Estimates, from a fitted model

ML-estimated fundamental band gap [eV]
tetragonal PN0.98I0.02O [I-42d], 6.32
Ca0.4Mg1.6SiO4, 7.78
InRbTe2, 1.88
Cd2Eu3GaP7Si2, 1.19
Er0.55Lu0.45VO4, 3.65
Sr1.25Ba0.75NaCu3S5, 0.78
Ga0.51In1.49S3, 2.56
AsCsEr2S7, 2.45
RbBaSbS4, 2.69
Sb1.9Cu0.05Se2.95, 1.08
OBr2, 2.07
RbSiSbS5, 2.49
tetragonal CdK2PbS4 [I-4], 2.21
BaCdS1.92Mo0.08, 2.12
Mg0.53Mn0.47O, 4.32
ScCuCa0.0375Cd0.0125O2, 3.94